ML estimates for real and hypothetical materials (not simulated directly).

According to ML-DFT (r2SCAN), VRhPd₄ (Cmc2₁) has a resistivity–mean free path product along the best axis of 10 ×10⁻¹⁶ Ω m².